Machine-learning estimates, not calculations

With ML-r²SCAN+rVV10, we obtain for Fm-3m Au(110) on C2/m Pt3Si(10-1) a W_sep of 2.7 J m-2.
Calculations on ScSe (100) [Fm-3m] on top of Hf (0001) [P6_3/mmc] with ML-r²SCAN+rVV10 yield a W_sep of 2.1 J m-2.
Calculations on SiGe (110) [F-43m] on top of BiAlO3 (11-20) [R3c] with ML-r²SCAN+rVV10 yield a W_sep of 2.3 J m-2.
Calculations on PtGe2 (110) [Pnnm] on top of GaN (110) [F-43m] with ML-r²SCAN+rVV10 (remark: this method failed a lab check: work of separation) yield a W_sep of 1.5 J m-2.
With ML-r²SCAN+rVV10, we obtain for Nb4AlC3 (0001) [P6_3/mmc] on top of Cs (110) [Im-3m] a W_sep of 0.9 J m-2.
Calculations on CrB (010) [Cmcm] on top of AuSn (10-11) [P6_3/mmc] with ML-r²SCAN+rVV10 yield a W_sep of 3 J m-2.
Calculations on Hf2S (0001) [P6_3/mmc] on top of Ca3SiO (110) [Pnma] with ML-r²SCAN+rVV10 (remark: this method failed a lab check: work of separation) yield a W_sep of 1.8 J m-2.
With ML-r²SCAN+rVV10, we obtain for NbP (001) [I4_1md] on top of LaRh (111) [Cmcm] a W_sep of 2.9 J m-2.